Crystal	Space group	Case	Functional	Remark	Result
Mg4MnNiO7	C2	-	ML-r2SCAN+U	-	average electron effective mass 4.2 m0
interface between Sn(100) and BaSO4(001)	-	-	ML-r2SCAN+rVV10 with HSE06 band edges	-	electron barrier height 4.18 eV
amorphous SnGaAlInOx (Sn:Ga:Al:In = 48:22:18:12)	-	-	ML-r2SCAN	a learned potential made the glass	static dielectric constant ε0 13.3
amorphous As61Ti21Mg18 oxynitride with 36% N	-	-	ML-r2SCAN	a learned potential made the glass	estimated bandgap with tail states 2.01 eV
Hf2Sc2CoNiC2	Cmcm	-	ML-r2SCAN	-	modulus of rigidity 87 GPa
Tm3AlIn2C3O15	P-1	-	ML-r2SCAN	-	average electron effective mass 0.59 m0
(110) Sc2O3 surface	Ia-3	-	ML-r2SCAN	-	valence band maximum below the vacuum level 5.86 eV
FrFe2AsN	Cmcm	As–Fe antisite pair, charge: 0	ML-r2SCAN	-	E_f (close antisite pair) 3.89 eV
Co3NiAg4Pd4	P3m1	-	ML-r2SCAN	-	unscreened plasma frequency 5.75 eV
4H-SiC(000-1)/AuAl2 interface	-	-	ML-r2SCAN	-	interfacial energy per unit area (γ_int) 1.95 J/m^2
HgPt	I41/amd	-	ML-r2SCAN	-	unscreened plasma frequency 6.05 eV
Dy2Co6B3O9	Pnnm	-	ML-optB86b-vdW	4f levels left out	estimated electronic band gap 0.00 eV